Machine-learning estimates (not calculations):

Al2Ca3N4 (space group C2/c), Cr dopant on an Al site; ML-r2SCAN with HSE06 band edges (remark: further charges may be stable); E(0/1-) - E_VBM 2.9 eV
GeO6Ta2 (space group C2/c), antisite Ge on the Ta sublattice; ML-r2SCAN with HSE06 band edges (remark: further charges may be stable); E(0/1-) - E_VBM 0.7 eV